Surrogate-model predictions

At the ML-predicted HSE06 level, Cl on C's site next to interstitial Cu in 4H-SiC (space group P63mc) (remark: shallow levels aren't counted) shows a transition level above valence band (+1/0) of 2.48 eV.
At the ML-estimated HSE06 level, Mg on Ge's site next to N on Ge's site in diamond-cubic Ge (space group Fd-3m) shows a binding energy (positive if they attract) (between neutral defects) of 2.19 eV.
At the ML-HSE06 level, I on O's site next to a vacancy of O in alpha-Al2O3 (space group R-3c) shows a binding energy (positive if they attract) (I_O(+1) + v_O(+1) → I_O–v_O(+2)) of 0.65 eV.
At the estimated HSE06 level, F on O's site next to interstitial Li in monoclinic HfO2 (space group P21/c) shows a binding energy (positive if they attract) (F_O(-1) + Li_i(-1) → F_O–Li_i(-2)) of 0.57 eV.
At the estimated HSE06 level, a Mn–Fe defect pair (Mn_i–Fe_Ga) in hexagonal GaN shows a binding energy (positive if they attract) (Fermi level at mid-gap) of 0.94 eV.
At the surrogate HSE06 level, migration of the As interstitial in tetragonal ZrO2 (q=+5) shows a migration barrier of 2.7 eV.
At the ML-predicted HSE06 level, a Na–Sc defect pair (Na_i–Sc_B) in h-BN (space group P63/mmc, #194) shows a binding energy (positive if they attract) (between neutral defects) of 2.02 eV.
At the ML-estimated HSE06 level, a Na–Fe defect pair (NaIn–FeIn) in cubic In2O3 (remark: shallow levels aren't counted) shows a transition level above valence band (+1/0) of 0.48 eV.
According to ML-predicted HSE06, a C–B defect pair (CO–BMg) in rock-salt MgO has a binding energy (positive if they attract) (between neutral defects) of 4.82 eV.
According to ML-estimated HSE06, Zr on Si's site next to interstitial vanadium (V, which isn't a vacancy) in α-quartz SiO2 (space group P3221) has a binding energy (positive if they attract) (Fermi level at the conduction band's bottom) of 0.83 eV.
According to ML-predicted HSE06, a Mn–Sn defect pair (Mn_i–Sn_Ga) in zinc-blende GaAs has a binding energy (positive if they attract) (between neutral defects) of 0.13 eV.
According to ML-HSE06, a Te–Si defect pair (TeC–SiC) in C (space group Fd-3m, #227) has a binding energy (positive if they attract) (Si_C(0) + Te_C(+2) → Si_C–Te_C(+2)) of -1.25 eV.
According to surrogate HSE06, As on Zn's site next to S on O's site in InGaZnO4 (space group P2/m) (an ordered alloy) has a binding energy (positive if they attract) (As_Zn(+1) + S_O(0) → As_Zn–S_O(+1)) of 0.2 eV.
At the ML-estimated HSE06 level, a P–Be defect pair (PSi–BeSi) in zircon-type ZrSiO4 shows a binding energy (positive if they attract) (Be_Si(+1) + P_Si(+1) → Be_Si–P_Si(+2)) of -0.03 eV.
At the surrogate r2SCAN level, migration of the Si interstitial in zinc-blende ZnTe (q=0) shows a migration barrier of 0.59 eV.
According to surrogate r2SCAN, migration of the Mo interstitial in wurtzite ZnO (q=+4) has a migration barrier of 1.37 eV.
According to estimated HSE06, a N–C defect pair (N_i–C_O) in tetragonal GeO2 (remark: shallow levels aren't counted) has a transition level above valence band (+3/+1) of 1.95 eV.
According to ML-predicted HSE06, a Si–Fe defect pair (SiGa–FeGa) in β-Ga2O3 (space group C2/m, #12) (remark: shallow levels aren't counted) has a transition level above valence band (+1/0) of 3.34 eV.
At the ML-HSE06 level, migration of the Co interstitial in zircon-type HfSiO4 (q=+2) shows a migration barrier of 0.55 eV.
At the estimated HSE06 level, a Hf–C defect pair (HfSi–CN) in Si2N2O (space group Cmc21, #36) shows a binding energy (positive if they attract) (C_N(0) + Hf_Si(0) → C_N–Hf_Si(0)) of -0.36 eV.
At the ML-r2SCAN level, migration of the Zr interstitial in zinc-blende ZnS (q=+4) shows a migration barrier of 1.95 eV.
At the ML-HSE06 level, a vanadium interstitial adjacent to a F interstitial in cubic Y2O3 (space group Ia-3, #206) shows a binding energy (positive if they attract) (Fermi level at mid-gap) of 0.83 eV.
At the estimated HSE06 level, Be on Al's site next to C on La's site in rhombohedral LaAlO3 (space group R-3c) shows a binding energy (positive if they attract) (Be_Al(-1) + C_La(+1) → Be_Al–C_La(0)) of 0.61 eV.
According to ML-predicted HSE06, a Na–B defect pair (Na_i–B_Ca) in fluorite CaF2 has a binding energy (positive if they attract) (Fermi level at mid-gap) of 0.23 eV.
At the estimated HSE06 level, a Ge–F defect pair (GeHf–FO) in ordered Hf0.5Zr0.5O2 (space group Pc, #7) (an ordered alloy) shows a binding energy (positive if they attract) (between neutral defects) of 1.23 eV.
At the surrogate HSE06 level, an O–Na defect pair (O_i–Na_i) in Si-I shows a binding energy (positive if they attract) (between neutral defects) of 0.35 eV.
According to ML-HSE06, Ru migration by the interstitial mechanism in MoS2 (space group P63/mmc) (bulk 2H, charge 0) has a migration barrier of 1.35 eV.
According to ML-r2SCAN, Se-vacancy-assisted migration of Se-site As in zinc-blende ZnSe (q=-1) has a migration barrier of 2.32 eV.
At the ML-estimated r2SCAN level, migration of the Mg interstitial in hexagonal La2O3 (q=0) shows a migration barrier of 0.93 eV.